# Estimates from a network trained on simulations (not simulated directly)

Formula, Space group, Case, Functional, Remark, Result
"amorphous GeAlON (26.1 at.% Ge, 12.8 at.% Al, 40.3 at.% O and 20.8 at.% N)", -, -, ML-r²SCAN, a learned potential made the glass, zero-frequency dielectric constant 9.5
orthorhombic Zr2Ti2Zn3SnN8, Pmn21, -, ML-r²SCAN, -, clamped-ion dielectric permittivity ε(∞) 8.4
Hg0.6875Cd0.3125Te/Zn0.25Mg0.75Te grown on CdTe(001), -, -, ML-HSE06+SOC, this method failed a lab check, conduction band step from Hg0.6875Cd0.3125Te to Zn0.25Mg0.75Te 1.59 eV
amorphous Ge19As20In22Se39, -, -, ML-r²SCAN, a learned potential made the glass, zero-frequency dielectric constant 20.4
Al2O3 covered by Ni3Mn, -, -, ML-r²SCAN, a learned potential made the glass; this method failed a lab check, effective work function 4.42 eV
amorphous Si49Ca34Zr17 oxide, -, -, ML-r²SCAN+rVV10, a learned potential made the glass, Young's modulus of elasticity 78 GPa
rhombohedral gallium(II) selenide, R3m, Cl-on-Se substitution (ClSe), ML-r²SCAN+rVV10 with HSE06 band edges, further charges may be stable, ε(1+/0) − Ev 1.14 eV
Te3S3, R3, -, ML-HSE06 with spin-orbit coupling, -, estimated E_gap 1.42 eV
α-In2Se3 monolayer (octahedral In down) on a Mg(0001) electrode, -, -, ML-r²SCAN+rVV10, -, rigid work of separation 3.43 J/m2
"amorphous Te-P-Se (20 at.% P and 9 at.% Se, balance Te)", -, -, ML-r²SCAN with HSE06's shift, a learned potential made the glass; this method failed a lab check, estimated optical gap E_opt from Tauc extrapolation 0.56 eV
"amorphous Te-Se-Ge (26 at.% Se and 3 at.% Ge, balance Te)", -, -, ML-r²SCAN+rVV10, a learned potential made the glass, formation energy 0.10 eV/atom
orthorhombic Dy-Pt-Ga compound DyPtGa, Pnma, -, ML-r²SCAN, -, heat of formation -1.22 eV/atom
orthorhombic Sr2GdCu2AlO7, Ima2, -, ML-r²SCAN, without LO-TO splitting, highest optical phonon frequency at Γ 779 cm⁻¹
tetragonal Ga2GeS, I-42d, -, ML-r²SCAN+rVV10, -, "isotopically pure average lattice thermal conductivity at 300 K (r2SCAN, BTE) 10.6 W/m-K"
AlAs0.0625P0.0625Sb0.875/InAs grown on In0.5Al0.5As(001), -, -, ML-HSE06+SOC, this method failed a lab check, valence band step from InAs to AlAs0.0625P0.0625Sb0.875 0.21 eV
tetragonal Fe-Pt compound FePt2, I4/mmm, -, ML-GGA-PBEsol, -, electrical resistivity at 300 K 3.93 μΩ·cm
Sb2SiTe4, R-3m, (0001) surface, ML-r²SCAN+rVV10, -, valence band maximum below the vacuum level 4.70 eV
amorphous SiO2/HfO2 with an oxide layer of 50% Bi and 50% V, -, -, ML-r²SCAN, a learned potential made the glass; this method failed a lab check; the HfO2 is largely crystalline, ΔVt -0.458 V
monoclinic Na2Tl2SiSnS6, C2/c, at a temperature of 300 K, ML-r²SCAN, -, κL (isotopically pure) 0.38 W/m-K
orthorhombic strontium palladium oxide Sr2PdO3, Immm, "(1 0 3) surface, from the bulk band edges", ML-r²SCAN, -, valence band maximum below the vacuum level 3.80 eV
monoclinic barium gallium arsenide BaGa2As2, P21/c, "Ba vacancy migration, ion charge: 3, path: the easiest", ML-HSE06 on a learned potential's paths, -, migration barrier Em 1.15 eV
Hf0.8Zr0.2O1.22N0.52 gate dielectric on MoTe2 monolayer, -, -, ML-r²SCAN with hybrid band edges, a learned potential made the glass; this method failed a lab check, electron barrier height 1.32 eV
interface between Al3Sc(111) and N-ended Ta2N(−12−11), -, -, ML-r²SCAN+rVV10, this method failed a lab check, interface separation energy 2.88 J/m2
Sr8NbZn2O12, P21/c, (11-2) surface, an ML model of the study of adsorption in HSE06+D4 (starting from r²SCAN's structures), -, energy change on fluorine adsorption using the HSE06 hybrid functional with Grimme's D4 dispersion -2.82 eV
Cs2BeSnS4, I-4, Fe on Be's site, ML-r²SCAN with HSE06 band edges, further charges may be stable, ε(0/1-) − Ev 3.07 eV
fcc Rh(110)/tetragonal BiOF(001) stack, -, -, ML-r²SCAN+rVV10 with HSE06 band edges, this method failed a lab check, φBn 1.04 eV
triclinic Cd8Ge7SiAs12P4, P1, -, ML-r²SCANh, -, heat of formation -0.17 eV/atom
monoclinic lithium yttrium iron sulfide Li2Y2FeS5, P21/m, -, ML-r²SCAN+rVV10, -, estimated E_gap 0.55 eV
InSiI3, R3c, (0001) surface, ML-r²SCAN+rVV10, -, specific surface energy 0.13 J/m2
orthorhombic rubidium cadmium chloride, Pnma, Mn-on-Cd substitution (MnCd), ML-HSE06, further charges may be stable, ε(1+/0) − Ev 1.08 eV
ScGaTe3, Cmc21, "interstitial Sc, in the growth that favours it most", ML-r²SCAN+rVV10 with HSE06 band edges, further charges may be stable, midgap formation energy 1.72 eV
CdAgSn3HgSe6, P3m1, -, ML-r²SCAN, -, heat of formation -0.38 eV/atom